# Approximate values from a learned model for materials that may not exist (not calculations)

[ML-r2SCAN+rVV10 and r2SCAN] cubic LiS8Sc5 in No. 216: magnitude of the hydrostatic piezoelectric strain constant = 0.19 pC/N